Formula & Functional & Remark & Work of interfacial separation per unit area [J/m²] \\
\hline
V (110) on a spinel-structured ZnAl2O4 (001) substrate & ML-r²SCAN+rVV10 & this method failed a lab check & 1.74 \\